Estimates for ideal, clean interfaces

crystal  method  work per unit area to separate the interface into two free surfaces [J/m^2]
Pmmn Ag₃Sn(001) on a Fd-3m PrMg₂(100) substrate  ML-r2SCAN+rVV10  2.07